Formula	Symmetry	Case	Method	Remark	Result
β-cobalt	-	Sn at infinite dilution	ML-r²SCAN	-	solution energy relative to the elemental solute 0.65 eV
amorphous Si–Al–O (22.1 at.% Si, 13.5 at.% Al and 64.4 at.% O)	-	-	ML-r²SCAN	a learned potential made the glass	predicted band gap including tail states 4.71 eV
junction between InAs0.8125P0.1875 and AlAs0.3125Sb0.6875 (substrate: GaAs0.375Sb0.625(001))	-	-	ML-HSE06 + SOC	this method failed a lab check	valence band offset of the first layer with respect to the second layer -0.13 eV
Li5Si2Hg2GeS10	P-1, No. 2	missing Li atom, in the growth that favours it most	ML-r2SCAN with HSE06 band edges	further charges may be stable	formation energy for EF in the middle of the band gap 0.33 eV
amorphous Sn40Al31Sb16Ga13 oxide	-	-	ML-r²SCAN	a learned potential made the glass	zero-frequency dielectric constant 12.5
Nb3Ir contact on InGaP2(001)	-	-	ML-r²SCAN	-	interfacial energy σ 0.32 J/m²
junction between Si0.25Ge0.75 and Ge0.96875Mg0.03125 (substrate: Si0.5Ge0.5(001))	-	-	ML-HSE06 + SOC	this method failed a lab check	conduction band offset of the second layer with respect to the first layer 0.07 eV
Na3P3Se2S4	Cm	-	ML-r²SCAN	-	total (electronic + ionic) dielectric constant 8.1
CsAcTe2	P63/mmc, No. 194	(20-21)-oriented surface	ML-r2SCAN+rVV10	-	surface energy σ 0.44 J/m²
ZrFeP	P-62m, No. 189	Fe–Zr antisite pair, charge: 0	ML-r²SCAN	-	close anti-site pair energy 2.82 eV
Mg15Ti8Ni3Pt4	Fd-3m, No. 227	(111)-oriented surface	ML-r²SCAN	-	energy of adsorption of OOH (r²SCAN meta-GGA) 1.40 eV
ordered RbTe0.5Se1.5	P21/c, No. 14	-	ML-r2SCAN+rVV10 and HSE06	-	total (electronic + ionic) dielectric constant 6.53
Ba3Y2O6	I4/mmm, No. 139	substitutional P impurity at the O site, in the growth that favours it most	ML-r2SCAN with HSE06 band edges	further charges may be stable	formation energy for EF in the middle of the band gap 2.10 eV
Fm-3m Li2O(111)/P63/mmc WS2(0001) heterostructure	-	-	ML-r2SCAN+rVV10 with HSE06 band edges	-	valence band offset of the film with respect to the substrate -0.09 eV
amorphous Si–Al–O–N (34.1 at.% Si, 5.6 at.% Al, 27.7 at.% O and 32.6 at.% N)	-	-	ML-r²SCAN	a learned potential made the glass	zero-frequency dielectric constant 6.95
crystalline ReZr on amorphous SiO2	-	-	ML-r²SCAN	a learned potential made the glass	unrelaxed work of adhesion 3.08 J/m²
pyroxene CaMnGe2O6	-	-	ML-r2SCAN+U, with HSE06's ε∞	-	total (electronic + ionic) dielectric constant 10.0
junction between PbZrO3 and La0.5Y0.5ScO3 (substrate: PbHfO3(001))	-	-	an ML model of a dielectric-dependent hybrid + SOC	this method failed a lab check	conduction band offset of the second layer with respect to the first layer 1.86 eV
Fm-3m Na2S(111)/P-4m2 HgCdTe2(100) [zincblende (110)] heterostructure	-	-	ML-r2SCAN+rVV10 with HSE06 band edges	-	valence band offset of the film with respect to the substrate -0.96 eV
ScRh contact on AlGaN2(000-1)	-	-	ML-r²SCAN	-	interfacial energy σ 1.16 J/m²
Mo2AuSi	P21/m, No. 11	(100)-oriented surface	an ML model of the study of adsorption in HSE06+D4 (starting from r2SCAN+rVV10's structures)	-	HSE06-D4 Ead of S -1.56 eV
amorphous B–Sr–Si–O–N (24 at.% B, 10.7 at.% Sr, 8.1 at.% Si, 45.8 at.% O and 11.4 at.% N)	-	-	ML-r²SCAN	a learned potential made the glass	zero-frequency dielectric constant 7.18
Nb3SCl7	P3m1, No. 156	-	ML-r2SCAN and r2SCAN+rVV10	-	total (electronic + ionic) dielectric constant 7.2
Ba2Ra4In3Bi	P1, No. 1	-	ML-r²SCAN	-	plasma energy 0.93 eV
junction between In0.9375Ga0.0625As and AlAs0.4375Sb0.5625 (substrate: GaSb(001))	-	-	ML-HSE06 + SOC	this method failed a lab check	conduction band offset of the second layer with respect to the first layer 1.11 eV
BiFeO3	Pnma	-	ML-r2SCAN+U, with HSE06's ε∞	-	total (electronic + ionic) dielectric constant 76
ZrIn2	Pnma, No. 62	Zr–In antisite pair, charge: 0	ML-r²SCAN	-	close anti-site pair energy 1.64 eV
Rb2Nd(NO3)5·2H2O	Fdd2, No. 43	-	ML-r²SCAN	-	enthalpy of formation -1.07 eV per atom
Fd-3m Si(100) deposited on P63/mmc WS2(0001)	-	-	ML-r2SCAN+rVV10	this method failed a lab check	interface separation energy 0.47 J/m²
R-3m SnSb2Te4(0001)/Fm-3m ScN(100) heterostructure	-	-	ML-r2SCAN+rVV10 with HSE06 band edges	-	valence band offset of the film with respect to the substrate -0.11 eV
Pr2HfO4(CN2)	P-1, No. 2	(01-1)-oriented surface, from the bulk band edges	ML-HSE	4f levels left out	VBM depth below vacuum 6.20 eV
Au5In17Se28	P1, No. 1	neutral missing Au atom, Au-rich	ML-r2SCAN+rVV10	-	formation energy 0.18 eV